# A fitted model's guesses for real and hypothetical materials (not calculations)

ML-r2SCAN meta-GGA run on Ba3Sc2MoO9 in P6_3/mmc, hexagonal finished: largest gap in the phonon spectrum = 55 cm^-1
ML-r2SCAN meta-GGA run on Y4Sb3O in P4/nmm finished: largest gap in the phonon spectrum = 52 cm^-1
ML-r2SCAN+U run on LiCoSnO4 in Imma finished: largest gap in the phonon spectrum = 7 cm^-1
ML-r2SCAN meta-GGA run on Sr4(CN2)N2 in Pnma, orthorhombic finished: largest gap in the phonon spectrum = 783 cm^-1
ML-r2SCAN meta-GGA run on Tb2OSeF2 in P6_3/m, hexagonal finished: largest gap in the phonon spectrum = 28 cm^-1
ML-r2SCAN meta-GGA run on Ni2ZnGa in Fm-3m, cubic finished: largest gap in the phonon spectrum = 8 cm^-1
ML-r2SCAN+rVV10 run on Sr2GaSbTe5 in Cmc21 finished: largest gap in the phonon spectrum = 16 cm^-1
ML-r2SCAN meta-GGA run on CaLa2SnO6 in R-3, rhombohedral finished: largest gap in the phonon spectrum = 29 cm^-1
ML-r2SCAN meta-GGA run on SrBiGaB2O7 in C2/c, monoclinic finished: largest gap in the phonon spectrum = 194 cm^-1
ML-r2SCAN meta-GGA run on Pb2LuAl3O8 in Pn-3m finished: largest gap in the phonon spectrum = 116 cm^-1
ML-r2SCAN meta-GGA run on CaLu2Ta3GaO13 in C2/c finished: largest gap in the phonon spectrum = 7 cm^-1
ML-r2SCAN meta-GGA run on Ba3ScIrO6 in R-3c, rhombohedral finished: largest gap in the phonon spectrum = 8 cm^-1
ML-r2SCAN meta-GGA run on Ir6Cu7 in R-3m, rhombohedral finished: largest gap in the phonon spectrum = 0 cm^-1
ML-r2SCAN meta-GGA run on La3TaO7 in Cmcm, orthorhombic finished: largest gap in the phonon spectrum = 37 cm^-1
ML-r2SCAN meta-GGA run on BaAl2TiO6 in C2/c, monoclinic finished: largest gap in the phonon spectrum = 51 cm^-1
ML-r2SCAN meta-GGA run on Ga12NpO20 in Fd-3m, cubic finished: largest gap in the phonon spectrum = 14 cm^-1
ML-r2SCAN meta-GGA run on BaPdCoTe6 in P312, trigonal finished: largest gap in the phonon spectrum = 22 cm^-1
ML-r2SCAN meta-GGA run on Nb6Fe7 in R-3m, rhombohedral finished: largest gap in the phonon spectrum = 0 cm^-1
ML-r2SCAN meta-GGA run on BaPd2O3 in I4_1/amd, tetragonal finished: largest gap in the phonon spectrum = 104 cm^-1
ML-r2SCAN+U run on PtCr2O4 in Pnma, orthorhombic finished: largest gap in the phonon spectrum = 12 cm^-1
ML-r2SCAN meta-GGA run on LiCa3As3N10 in I4_1/a, tetragonal finished: largest gap in the phonon spectrum = 173 cm^-1
ML-r2SCAN meta-GGA run on CaBi2RhO6 in P4/nbm, tetragonal finished: largest gap in the phonon spectrum = 17 cm^-1
ML-r2SCAN+U run on HfNi2O6 in C2/m, monoclinic finished: largest gap in the phonon spectrum = 22 cm^-1
ML-r2SCAN+rVV10 run on KLuSiS4 in P2_1, monoclinic finished: largest gap in the phonon spectrum = 109 cm^-1
ML-r2SCAN+rVV10 run on Ge5SeS4 in P3, trigonal finished: largest gap in the phonon spectrum = 26 cm^-1
ML-r2SCAN meta-GGA run on Ruddlesden–Popper LiLaTiO4 finished: largest gap in the phonon spectrum = 17 cm^-1
ML-r2SCAN+U run on Na5Co4Ag5F24 in Cmc21 finished: largest gap in the phonon spectrum = 17 cm^-1
ML-r2SCAN meta-GGA run on K2HgGeSe4 in I-42m finished: largest gap in the phonon spectrum = 37 cm^-1
ML-r2SCAN meta-GGA run on YSc3Te2O12 in I-4, tetragonal finished: largest gap in the phonon spectrum = 19 cm^-1
ML-r2SCAN+rVV10 run on MgCd2ZnS4 in I-4, tetragonal finished: largest gap in the phonon spectrum = 43 cm^-1
ML-r2SCAN meta-GGA run on RaNdInO4 in P2_1/c, monoclinic finished: largest gap in the phonon spectrum = 11 cm^-1
ML-r2SCAN+U run on Ba2FeScO6 in P222_1, orthorhombic finished: largest gap in the phonon spectrum = 29 cm^-1